According to ML-r2SCAN+rVV10, Pb₂₉.₉Zr₁₃.₄O₅₆.₇ glass (remark: a learned potential made the glass) has a density (d) of 7.29 g/cm3.